Approximate values from a learned model for known or invented materials (not simulated directly):

Cu2ZnSnSe4(100) on trigonal SiO2(01-11) / ML-r2SCAN+rVV10 with HSE06 band edges / valence-band offset (Cu2ZnSnSe4 minus SiO2) 3.9 eV
AlSb(110) with a La2Sn2O7(100) overlayer / ML-r2SCAN+rVV10 (remark: this method failed a lab check) / ideal work of separation 1.9 J m-2
Al2Ni6Ca3 (No. 229), neutral Ni vacancy, Ni-rich conditions / ML-r2SCAN meta-GGA / formation energy E_f 1.2 eV
Zn(0001)/Ti-terminated 211 MAX-type Ti2SC(0001) interface / ML-r2SCAN+rVV10 (remark: this method failed a lab check) / ideal work of separation 3.4 J m-2
In0.375Al0.625P0.9375Sb0.0625–InGaSb (In fraction 0.125) heterointerface grown on ZnTe(001) / ML-HSE06 + SOC (remark: this method failed a lab check) / conduction-band offset (In0.125Ga0.875Sb minus In0.375Al0.625P0.9375Sb0.0625) 0.2 eV
Pnma GeS(001) on I-42d CuInSe2(110) / ML-r2SCAN+rVV10 with HSE06 band edges / valence-band offset (GeS minus CuInSe2) 0.0 eV
WInSc2 (No. 194) / ML-DFT (PBEsol) / bulk modulus 99 GPa
Sb(0001)/Sn-terminated 211 MAX-type Zr2SnC(0001) interface / ML-r2SCAN+rVV10 (remark: this method failed a lab check) / ideal work of separation 0.8 J m-2
Ga3Sn2Au9 (Pm) / ML-DFT (PBEsol) / room-temperature resistivity 24 micro-ohm cm
AlHfIr2 (No. 225) / ML-r2SCAN meta-GGA (remark: without LO-TO splitting) / ω_max(Γ) 251 1/cm
Sn3Mn2GeSe8 (No. 183) / ML-r2SCAN+rVV10 / bulk modulus 40 GPa
Ba-doped Pt at 800 K / ML-r2SCAN meta-GGA / GB segregation free energy -1.9 eV
PdGa on 3C-SiC(110) / ML-r2SCAN with HSE06 band edges (remark: this method failed a lab check) / Schottky barrier height for electrons 0.8 eV
ML PtTe2 on a Cd(10-10) electrode / ML-r2SCAN+rVV10 with HSE06 band edges (remark: this method failed a lab check) / Schottky barrier height for electrons 0.7 eV
D8m W5Si3, (112)-oriented surface / ML-BEEF-vdW, on RPBE's structures / H adsorption energy (BEEF-vdW) -0.8 eV
YMg2Ga3Bi2Te4 (Cmcm) / ML-r2SCAN+D4 / bulk modulus 43 GPa
Cu7Pd2 (No. 162), (10-10)-oriented surface / ML-r2SCAN meta-GGA / WF 4.6 eV
Sn8Cu7In3Nd3 (No. 71), (112)-oriented surface / ML-r2SCAN meta-GGA / adsorption energy of NH3 calculated with the r²SCAN functional -1.1 eV
In0.3125Ga0.6875As0.375Sb0.625–Al0.3125Ga0.6875As0.4375Sb0.5625 heterointerface grown on AlAs(001) / ML-HSE06 + SOC (remark: this method failed a lab check) / valence-band offset (In0.3125Ga0.6875As0.375Sb0.625 minus Al0.3125Ga0.6875As0.4375Sb0.5625) 0.3 eV
TiB(001) contact on Nb2O5(100) / ML-r2SCAN+rVV10 with HSE06 band edges (remark: this method failed a lab check) / Schottky barrier height for electrons 0.4 eV
ML WSSe (Se side down) on a Cu3Au(111) electrode / ML-r2SCAN+rVV10 with HSE06 band edges (remark: this method failed a lab check) / Schottky barrier height for electrons 0.9 eV
Ir2Fe13VZr8La (No. 8) / ML-r2SCAN meta-GGA / elastic shear modulus 61 GPa
Bi4ZrCeCs4Te12 (No. 12) / ML-r2SCAN+rVV10 / estimated VBM–CBM gap 0.6 eV
C32H24N2O8Rh2 (No. 1) / ML-HSE06 hybrid DFT / estimated VBM–CBM gap 3.1 eV
Mg15Zn5Si18Ir3 (No. 71) / ML-r2SCAN meta-GGA / Drude plasma frequency 2.9 eV
MgErCsTe3 (No. 164) / ML-r2SCAN meta-GGA (remark: 4f levels left out) / estimated VBM–CBM gap 1.9 eV
amorphous Ta69Sc31 oxide / ML-r2SCAN+rVV10 (remark: a learned potential made the glass) / formation energy -3.3 eV atom⁻¹
amorphous Ag5Ge13Se67S15 (at.%) / ML-r2SCAN+rVV10 (remark: a learned potential made the glass) / density ρ 4.2 g cm⁻³
P13H10O4S2 (P-1) / ML-r2SCAN+rVV10 / hole mass 4 m_e
In2CuS4 (No. 227), (100)-oriented surface / ML-r2SCAN meta-GGA / surface energy per unit area 0.4 J m-2
Co3Te2Se2 (No. 12) / ML-DFT (PBEsol) / room-temperature resistivity 55 micro-ohm cm
WLa2O6 (No. 121) / ML-r2SCAN meta-GGA / hole mass 4 m_e